Predictions of a model fitted to DFT for known or invented materials

When monoclinic Y$_{4}$N$_{2}$O$_{2}$S [C2/m, no. 12] is calculated with ML-DFT (r2SCAN), the hole polaron stabilization energy is 149 meV.